Estimated by a model fitted to DFT

Q: What does ML-predicted r2SCAN+rVV10 give for a hexagonal WN(10-10)/tetragonal SrNb4O6(001) stack?
A: The interface separation energy is 2.31 J m-2.

Task: estimate the ML-predicted r2SCAN+rVV10 result for a D03 LaMg3(100)/orthorhombic GdScO3(100) stack (remark: this method failed a lab check: work of separation).
Answer: interface separation energy 1.52 J m-2

Q: What does ML-predicted r2SCAN+rVV10 give for ZrO2(210) (polar orthorhombic hafnia type) covered by Fe(110) (remark: this method failed a lab check: a work of adhesion's change between two substrates)?
A: The work of interfacial separation per unit area is 1.41 J m-2.

Q: What does ML-predicted r2SCAN+rVV10 give for Pm-3m LiTl(110) on Fm-3m KBr(100) (remark: this method failed a lab check: work of separation)?
A: The interface separation energy is 0.3 J m-2.

Q: What does ML-predicted r2SCAN+rVV10 give for a tetragonal MnIr(110)/hexagonal MoTe2(0001) stack (remark: this method failed a lab check: work of separation)?
A: The interface separation energy is 1.3 J m-2.

Task: estimate the ML-predicted r2SCAN+rVV10 result for a tetragonal K2PdCl4(201)/cubic CsPbF3(100) stack.
Answer: interface separation energy 0.32 J m-2

Task: estimate the ML-predicted r2SCAN+rVV10 result for an α-Ti3AlC2(0001)/hexagonal PbI2(0001) stack (remark: this method failed a lab check: work of separation).
Answer: interface separation energy 1.42 J m-2

Task: estimate the ML-predicted r2SCAN+rVV10 result for a tetragonal Si3Ge(210) [diamond structure (310)]/orthorhombic SiSe2(110) stack.
Answer: interface separation energy 0.32 J m-2

Q: What does ML-predicted r2SCAN+rVV10 give for a tetragonal Cr5B3(101)/orthorhombic SrSnO3(001) stack (remark: this method failed a lab check: work of separation)?
A: The interface separation energy is 2.98 J m-2.

Task: estimate the ML-predicted r2SCAN+rVV10 result for a cubic Laves phase MgCu2(100)/bcc Cr(110) stack.
Answer: interface separation energy 3.23 J m-2

Q: What does ML-predicted r2SCAN+rVV10 give for Fm-3m Ni(111) on I4/mcm Mo5Ge3(110)?
A: The interface separation energy is 3.91 J m-2.

Q: What does ML-predicted r2SCAN+rVV10 give for a cubic NbO(100)/NaCl-type ThSe(100) stack?
A: The interface separation energy is 2.12 J m-2.

Q: What does ML-predicted r2SCAN+rVV10 give for a rhombohedral perovskite LaCuO3(01-12)/tetragonal AgAuF4(100) stack (remark: this method failed a lab check: work of separation)?
A: The interface separation energy is 1.73 J m-2.

Q: What does ML-predicted r2SCAN+rVV10 give for an orthorhombic ZnGeN2(100)/scheelite-type CaWO4(101) stack?
A: The interface separation energy is 1.09 J m-2.

Task: estimate the ML-predicted r2SCAN+rVV10 result for an orthorhombic SrH2(001)/orthorhombic Ca2SnO4(010) stack.
Answer: interface separation energy 1.33 J m-2

Q: What does ML-predicted r2SCAN+rVV10 give for a cubic V3Ge(110)/hexagonal BaAgSb(10-10) stack (remark: this method failed a lab check: work of separation)?
A: The interface separation energy is 1.76 J m-2.